Compound & Theory & Remark & Electron injection barrier [eV] \\
\hline
Mn$_{2}$Au(001) on top of ZnCr$_{2}$O$_{4}$(100) & ML-r2SCAN+rVV10 with HSE06 band edges & this method failed a lab check & 2.17 \\
Sc$_{2}$C(10-10) on top of WSe$_{2}$(0001) & ML-r2SCAN+rVV10 with HSE06 band edges & this method failed a lab check & 0.49 \\
P213 CoSi(100) on I-4 ZnIn2Se4(100) & ML-r2SCAN+rVV10 with HSE06 band edges & this method failed a lab check & 0.59 \\
Pmmn Ag3Sn(100) on F-43m BAs(110) & ML-r2SCAN+rVV10 with HSE06 band edges & this method failed a lab check & 1.42 \\